{"formula": "Na2SiGeO5", "sg": "Fmm2", "case": "migration of the Ge vacancy, ion charge: 2, path: the easiest", "xc": "ML-r2SCAN on a learned potential's paths", "migration energy barrier [eV]": 1.49}
{"formula": "FeRuO4", "sg": "I41md", "case": "O migration by the interstitial mechanism, path: the easiest", "xc": "ML-r2SCAN on a learned potential's paths", "migration energy barrier [eV]": 0.61}
{"formula": "Sc2S3", "sg": "Fddd", "case": "Sc migration by the vacancy mechanism, charge: 3, path: the easiest", "xc": "ML-HSE06 on a learned potential's paths", "migration energy barrier [eV]": 1.18}
{"formula": "Gd2O3", "sg": "P-421c", "case": "migration of the Gd vacancy, ion charge: 3, path: the easiest", "xc": "ML-r2SCAN on a learned potential's paths", "migration energy barrier [eV]": 2.27}
{"formula": "Sr4IrO6", "sg": "R-3c", "case": "Sr(i) migration, path: the easiest", "xc": "ML-r2SCAN on a learned potential's paths", "migration energy barrier [eV]": 0.59}
{"formula": "Ni7CdAs2", "sg": "I4/mmm", "case": "Ni migration by the vacancy mechanism, path: the easiest", "xc": "ML-r2SCAN on a learned potential's paths", "migration energy barrier [eV]": 0.83}
{"formula": "HfW2", "sg": "Fd-3m", "case": "W(i) migration, path: the easiest", "xc": "ML-r2SCAN on a learned potential's paths", "migration energy barrier [eV]": 0.72}
{"formula": "Sb2O5", "sg": "C2/m", "case": "migration of the O vacancy, ion charge: -2, path: the easiest", "xc": "ML-HSE06 on a learned potential's paths", "migration energy barrier [eV]": 1.00}
{"formula": "γII-Li2FeSiO4", "case": "migration of the O vacancy, ion charge: -2, path: the easiest", "xc": "ML-HSE06 on a learned potential's paths", "migration energy barrier [eV]": 0.99}
{"formula": "Hf9InSi11Ir4", "sg": "P21/c", "case": "Si(i) migration, path: the easiest", "xc": "ML-r2SCAN on a learned potential's paths", "migration energy barrier [eV]": 1.13}
{"formula": "Cu16SbP15N32", "sg": "I-4", "case": "N migration by the vacancy mechanism, charge: -3, path: the easiest", "xc": "ML-HSE06 on a learned potential's paths", "migration energy barrier [eV]": 1.45}
{"formula": "InTaO4", "sg": "Cm", "case": "migration of the In vacancy, ion charge: 3, path: the easiest", "xc": "ML-r2SCAN on a learned potential's paths", "migration energy barrier [eV]": 1.97}
{"formula": "AlNb4Au3", "sg": "P63/mmc", "case": "Au(i) migration, path: the easiest", "xc": "ML-r2SCAN on a learned potential's paths", "migration energy barrier [eV]": 0.33}
{"formula": "Sr2CaWN4", "sg": "Fddd", "case": "Ca migration by the vacancy mechanism, charge: 2, path: the easiest", "xc": "ML-HSE06 on a learned potential's paths", "migration energy barrier [eV]": 2.39}
{"formula": "Y2HfTa2Ge4", "sg": "P21", "case": "Y(i) migration, path: the easiest", "xc": "ML-r2SCAN on a learned potential's paths", "migration energy barrier [eV]": 0.76}
{"formula": "MgGeO3", "sg": "P21/c", "case": "migration of the Ge vacancy, ion charge: 2, path: the easiest", "xc": "ML-r2SCAN on a learned potential's paths", "migration energy barrier [eV]": 1.54}
{"formula": "Li3AlZn2SbPSe6", "sg": "P21/c", "case": "migration of the Zn vacancy, ion charge: 2, path: the easiest", "xc": "ML-r2SCAN on a learned potential's paths", "migration energy barrier [eV]": 0.92}
{"formula": "Li3Ni4O8", "sg": "C2/m", "case": "migration of the Li vacancy, ion charge: 2, path: the easiest", "xc": "ML-r2SCAN on a learned potential's paths", "migration energy barrier [eV]": 0.69}
{"formula": "CuMnO3", "sg": "R-3", "case": "migration of the Cu vacancy, ion charge: 1, path: the easiest", "xc": "ML-r2SCAN on a learned potential's paths", "migration energy barrier [eV]": 1.16}
{"formula": "NaPrAl2HF11", "sg": "P-1", "case": "H migration by the interstitial mechanism, charge: 1, path: the easiest", "xc": "ML-HSE06 on a learned potential's paths", "migration energy barrier [eV]": 0.30}
{"formula": "Hg3Al2Se6", "sg": "R3", "case": "migration of the Hg vacancy, ion charge: 2, path: the easiest", "xc": "ML-HSE06 on a learned potential's paths", "migration energy barrier [eV]": 0.78}
{"formula": "MgCN2", "sg": "I-42d", "case": "Mg(i) migration, ion charge: 2, path: the easiest", "xc": "ML-HSE06 on a learned potential's paths", "migration energy barrier [eV]": 0.36}
{"formula": "Sc3Co2Sn3", "sg": "Cmcm", "case": "Sc(i) migration, path: the easiest", "xc": "ML-r2SCAN on a learned potential's paths", "migration energy barrier [eV]": 0.73}
{"formula": "Sr3W2O7", "sg": "I4/mmm", "case": "Sr(i) migration, ion charge: 2, path: the easiest", "xc": "ML-r2SCAN on a learned potential's paths", "migration energy barrier [eV]": 1.18}